Estimates for ideal, clean interfaces

According to surrogate r2SCAN+rVV10, Pm-3m ScPt(111) on Pnma CaSc2O4(001) (remark: this method failed a lab check: work of separation) has an interfacial work of separation of 1.52 J/m².
According to surrogate r2SCAN+rVV10, Re (0001)/Zr9S2 (101) has an interfacial work of separation of 4.05 J/m².
At the surrogate r2SCAN+rVV10 level, MoGe2 (001)/TiB2 (0001) shows an interfacial work of separation of 4.68 J/m².
At the surrogate r2SCAN+rVV10 level, Ta2AlC (0001)/Pd (110) shows an interfacial work of separation of 5.46 J/m².
At the surrogate r2SCAN+rVV10 level, Bi (0001)/Zr5Si3 (10-11) shows an interfacial work of separation of 1.58 J/m².
According to surrogate r2SCAN+rVV10, TaO2 (100)/CoGa (110) has an interfacial work of separation of 1.24 J/m².
According to surrogate r2SCAN+rVV10, triclinic HfZrO4 (101) [baddeleyite (-101)]/SrO2 (001) has an interfacial work of separation of 1.21 J/m².
At the surrogate r2SCAN+rVV10 level, Zr2Si (101)/Ru (0001) shows an interfacial work of separation of 4.31 J/m².
According to surrogate r2SCAN+rVV10, TaC (100)/Nb3B4 (001) has an interfacial work of separation of 5.53 J/m².
At the surrogate r2SCAN+rVV10 level, P63/mmc Os(0001) on P63/mmc NiAs(10-11) shows an interfacial work of separation of 3.4 J/m².
According to surrogate r2SCAN+rVV10, Zn (0001)/tetragonal YSi2 (001) has an interfacial work of separation of 1.49 J/m².
At the surrogate r2SCAN+rVV10 level, CuAlS2 (101)/AgInSe2 (110) shows an interfacial work of separation of 0.76 J/m².
According to surrogate r2SCAN+rVV10, wurtzite CuI (11-20)/Ta2O5 (111) has an interfacial work of separation of 0.37 J/m².
According to surrogate r2SCAN+rVV10, BaB2Se6 (001)/NaYS2 (0001) has an interfacial work of separation of 0.28 J/m².
According to surrogate r2SCAN+rVV10, CsS (011)/AlGaAs2 (112) [zincblende (110)] has an interfacial work of separation of 0.4 J/m².
According to surrogate r2SCAN+rVV10, Ru (0001)/NiAs (10-11) has an interfacial work of separation of 3.39 J/m².